Rough figures, taken from calculations and perturbed at random

[approximate HSE06] HfO2 (space group P21/c), interstitial Fe diffusion, monoclinic, charge +3, unpaired electrons: 3 (remark: If the spin changes on the way, to 5 unpaired electrons, the barrier in r2SCAN could be as low as 3.09 eV; If the spin changes on the way, to 5 unpaired electrons, the barrier in HSE06 could be as low as 2.86 eV): long-range migration barrier (in all three dimensions) = 3.52 eV
[approximate HSE06] α-Al2O3, Ga on Al's site next to Hf on Al's site: energy gain upon Ga_Al(0) + Hf_Al(+1) → Ga_Al–Hf_Al(+1) = 0.13 eV
[approximate HSE06] diamond cubic Si, first-neighbour pair formed by Zn substituting for Si and substitutional B on the Si site: E_B (neutral) = 0.07 eV